Surrogate-model predictions

HfSiO4 in I41/amd, In on Si's site next to S on O's site / ML-HSE06 (remark: shallow levels aren't counted) / (+5/+3) CTL above the VBM: 0.49 eV